Neural-network predictions for known or invented materials

Formula, Symmetry, Case, Method, Remark, Transition level ε(1+/0) measured from the VBM [eV]
ordered Ga0.75Al0.25N, I-42m, antisite nitrogen on the gallium sublattice (N_Ga), ML-r2SCAN with HSE06 band edges, further charges may be stable, 2.05
AgAlO2, Pna21, Co on Ag's site, ML-r2SCAN with HSE06 band edges, further charges may be stable, 2.04